Estimated by a model fitted to DFT

crystal	system	method	binding energy (positive if they attract) (Hf_O(+6) + Sn_Hf(0) → Hf_O–Sn_Hf(+6)) [eV]
monoclinic HfO2	nearest-neighbor pair of tin in place of one hafnium atom and a Hf_O substitution	ML-predicted HSE06	0.48